Properties predicted by machine learning for possibly hypothetical materials (not first-principles results)

Crystal & Space group & Case & Functional & Result \\
\hline
BaBiO$_2$(NO$_3$) & Cm, monoclinic & - & ML-r²SCAN & average LTC at room temperature excluding isotope scattering, from r2SCAN Boltzmann transport calculations 1.19 W m⁻¹ K⁻¹ \\
Ba$_4$Ce$_4$Zn$_2$AuO$_{15}$ & Cc, monoclinic & - & ML-r²SCAN & average LTC at room temperature excluding isotope scattering, from r2SCAN Boltzmann transport calculations 1.41 W m⁻¹ K⁻¹ \\
Tl$_2$SrSe$_2$ & R$\bar{3}$m, rhombohedral & temperature: 300 & ML-r²SCAN+rVV10 & average LTC at room temperature excluding isotope scattering, from r2SCAN Boltzmann transport calculations 1.21 W m⁻¹ K⁻¹ \\
Zn$_2$TeO$_5$ & Pna2$_1$, orthorhombic & - & ML-r²SCAN & average LTC at room temperature excluding isotope scattering, from r2SCAN Boltzmann transport calculations 2.63 W m⁻¹ K⁻¹ \\
LiGaTi$_2$O$_6$ & Pnc2, orthorhombic & evaluated at temperature T = 300 K & ML-r²SCAN & isotopically pure lattice thermal conductivity 4.1 W m⁻¹ K⁻¹ \\
Rb$_3$La$_6$Br$_2$NO$_{12}$ & P$\bar{1}$, triclinic & evaluated at temperature T = 300 K & ML-r²SCAN & isotopically pure lattice thermal conductivity 1.24 W m⁻¹ K⁻¹ \\
ZrOPo & P4/nmm, tetragonal & - & ML-r²SCAN+rVV10 & average LTC at room temperature excluding isotope scattering, from r2SCAN Boltzmann transport calculations 8.2 W m⁻¹ K⁻¹ \\
Zn2PtGeN4 & I-4 & temperature: 300 & ML-r²SCAN & average LTC at room temperature excluding isotope scattering, from r2SCAN Boltzmann transport calculations 32 W m⁻¹ K⁻¹ \\
MgZn$_3$As$_2$N$_6$ & P$\bar{6}$2m, hexagonal & - & ML-r²SCAN+rVV10 & average LTC at room temperature excluding isotope scattering, from r2SCAN Boltzmann transport calculations 25.8 W m⁻¹ K⁻¹ \\
MgSi$_{66}$ & P$\bar{4}$3m, cubic & evaluated at temperature T = 300 K & ML-r²SCAN & isotopically pure lattice thermal conductivity 31.7 W m⁻¹ K⁻¹ \\
CaZrO$_3$ & R3c, rhombohedral & temperature: 300 & ML-r²SCAN & average LTC at room temperature excluding isotope scattering, from r2SCAN Boltzmann transport calculations 8.4 W m⁻¹ K⁻¹ \\
Pb3Cd2O8 & C2/m & temperature: 300 & ML-r²SCAN & average LTC at room temperature excluding isotope scattering, from r2SCAN Boltzmann transport calculations 5.6 W m⁻¹ K⁻¹ \\
LiAlCd$_2$Sn$_2$Te$_6$ & C2/c, monoclinic & temperature: 300 & ML-r²SCAN+rVV10 & average LTC at room temperature excluding isotope scattering, from r2SCAN Boltzmann transport calculations 0.56 W m⁻¹ K⁻¹ \\
TlCuHfSe3 & Pnma & at 300 K & ML-r²SCAN+rVV10 & isotopically pure lattice thermal conductivity 0.81 W m⁻¹ K⁻¹ \\
Ra$_3$LaNp$_2$S$_{12}$ & P4$_2$/nmc, tetragonal & - & ML-r²SCAN+rVV10 & average LTC at room temperature excluding isotope scattering, from r2SCAN Boltzmann transport calculations 1.89 W m⁻¹ K⁻¹ \\
FeGaIrO6 & P-31c & at 300 K & ML-r²SCAN & isotopically pure lattice thermal conductivity 6.4 W m⁻¹ K⁻¹ \\
Zn$_2$InOF$_5$ & P$\bar{6}$, hexagonal & evaluated at temperature T = 300 K & ML-r²SCAN+rVV10 & isotopically pure lattice thermal conductivity 4.1 W m⁻¹ K⁻¹ \\
Sr$_2$YSb$_3$Te$_8$ & R$\bar{3}$m, rhombohedral & temperature: 300 & ML-r²SCAN+rVV10 & average LTC at room temperature excluding isotope scattering, from r2SCAN Boltzmann transport calculations 0.83 W m⁻¹ K⁻¹ \\
La$_{10}$Se$_{19}$ & P4$_2$/n, tetragonal & evaluated at temperature T = 300 K & ML-r²SCAN+rVV10 & isotopically pure lattice thermal conductivity 2.14 W m⁻¹ K⁻¹ \\
Pa2As8Pd2PbS9 & P21/c & at 300 K & ML-r²SCAN & isotopically pure lattice thermal conductivity 0.75 W m⁻¹ K⁻¹ \\
K$_2$CeBiS$_4$ & P2/m, monoclinic & evaluated at temperature T = 300 K & ML-r²SCAN+rVV10 & isotopically pure lattice thermal conductivity 2.20 W m⁻¹ K⁻¹ \\
Na$_2$Mg$_2$O$_3$ & P4$_3$2$_1$2, tetragonal & - & ML-r²SCAN & average LTC at room temperature excluding isotope scattering, from r2SCAN Boltzmann transport calculations 4.9 W m⁻¹ K⁻¹ \\
Cs$_2$BiYTe$_4$ & P2/m, monoclinic & - & ML-r²SCAN+rVV10 & average LTC at room temperature excluding isotope scattering, from r2SCAN Boltzmann transport calculations 1.17 W m⁻¹ K⁻¹ \\
Cu$_2$CdGeTe$_4$ & I$\bar{4}$2m, tetragonal & - & ML-r²SCAN & average LTC at room temperature excluding isotope scattering, from r2SCAN Boltzmann transport calculations 5.2 W m⁻¹ K⁻¹ \\